README: all listed values are machine-learned estimates of what the stated method would give and should not be cited as calculations or measurements. Some random noise has been added.

Checked the surrogate HSE06 binding energy (positive if they attract) (between neutral defects) for Be on Ti's site next to interstitial Na in anatase TiO2 (I41/amd) and got 4.0 eV.
Using surrogate HSE06, we find that the binding energy (positive if they attract) (between neutral defects) for interstitial vanadium adjacent to Mg at the Ti position in anatase TiO2 (I41/amd, tetragonal) is 4.8 eV.
The surrogate HSE06 pair binding energy (neutral pair from neutral constituents, positive = bound) for the (O_i + F_i) complex in 3C-gallium phosphide is about 1.4 eV.
Surrogate HSE06 | interstitial nickel paired with chlorine on the oxygen site in θ-aluminium oxide | association energy (neutral pair from neutral constituents, positive = bound) | -0.7 eV
We report the surrogate HSE06 binding energy E_b (isolated defects minus complex) for neutral defects for a N substitutional on O paired with a Na substitutional on Y in C-type yttrium sesquioxide as 0.2 eV.
The surrogate HSE06 number for the pair binding energy for neutral pair from neutral constituents (positive means attraction) of P at the N position neighboring an interstitial Nb atom in h-BN is 1.01 eV.
System: Te on O's site next to interstitial Zr in cubic Sc2O3 (Ia-3); functional: surrogate HSE06; Eb for neutral defects (positive if bound): 1.1 eV.
For the E_bind for neutral pair from neutral constituents (energy released on pairing) for the Ni–Sb complex (NiY–SbO) in cubic yttrium oxide, the surrogate HSE06 value is about 3.81 eV.
Applied to F on C's site next to interstitial C in 3C-SiC (F-43m), surrogate HSE06 gives the binding energy (positive if they attract) (between neutral defects) as 4.18 eV.
Surrogate HSE06 | the Sn-Be pair (Sn_Sc–Be_Sc) in C-type Sc2O3 | E_bind for neutral pair from neutral constituents (positive if bound) | 4.30 eV
Modelling a complex of F at an interstitial site and a S-on-Se substitution in zinc monoselenide with surrogate HSE06, one finds that the binding energy (neutral pair from neutral constituents, isolated defects minus complex) is 0.69 eV.
As for Ag on Al's site next to interstitial Nb in wurtzite AlN (P63mc), the binding energy (positive if they attract) (between neutral defects) with surrogate HSE06 comes out at about 6.3 eV.
For reference, the surrogate HSE06 binding energy (positive if they attract) (between neutral defects) for zinc in an interstitial position adjacent to an antimony dopant on an oxygen site in bromellite (BeO) is 4.0 eV.
Question: For Zn_i–Si_P in ZB InP, what is the binding energy (positive if they attract) (between neutral defects) in surrogate HSE06? Answer: 1.6 eV.
Going by surrogate HSE06, the binding energy of the complex for neutral defects (positive = bound) for C on Mg's site next to Y on Mg's site in MgO (Fm-3m) should be 1.9 eV.
